Surrogate-model predictions

[estimated r²SCAN+rVV10] pyrite-type PdSb2(111)/rhombohedral MgB9N(0001) stack (remark: this method failed a lab check: work of separation): work of separation W_sep = 2.1 J/m²
[estimated r²SCAN+rVV10] Mo-ended rhombohedral MoB2-type MoB2(0001) with a Cu(111) overlayer (remark: this method has passed no lab check, and failed one on pairs that react): work of separation W_sep = 4 J/m²